Estimated by a model fitted to DFT

Q: What does ML-estimated r2SCAN+rVV10 give for Fm-3m Li3Sb(100)/P4_2/nmc ZrO2(100)?
A: The interface separation energy is 1.37 J/m^2.

Task: estimate the ML-estimated r2SCAN+rVV10 result for C2/m NbSb2(20-1)/Fm-3m NbN(100).
Answer: interface separation energy 1.3 J/m^2

Q: What does ML-estimated r2SCAN+rVV10 give for Fm-3m Cu(100)/P4/mmm NbRu(101)?
A: The interface separation energy is 4.01 J/m^2.

Q: What does ML-estimated r2SCAN+rVV10 give for Pm-3m VRh3(100)/Pm-3m LaPd3(100)?
A: The interface separation energy is 4.45 J/m^2.

Q: What does ML-estimated r2SCAN+rVV10 give for I4/mcm Mo2B(001)/Pm-3m YMg(100)?
A: The interface separation energy is 4.01 J/m^2.

Q: What does ML-estimated r2SCAN+rVV10 give for Fm-3m TaN(100)/Pm-3m ScAl3(111)?
A: The interface separation energy is 2.1 J/m^2.

Q: What does ML-estimated r2SCAN+rVV10 give for P4_2/mnm CoGa3(111)/P6_3/mmc AuSn(0001)?
A: The interface separation energy is 2.24 J/m^2.

Task: estimate the ML-estimated r2SCAN+rVV10 result for Fm-3m Au(100)/R-3m PdCoO2(01-15).
Answer: interface separation energy 2.21 J/m^2